Machine-learning estimates, not calculations

Within estimated HSE06, the Zr_Hf–Na_Hf pair in ferroelectric orthorhombic HfO2 (remark: shallow levels aren't counted) is found to have a (-1/0) CTL above the VBM of 0.96 eV.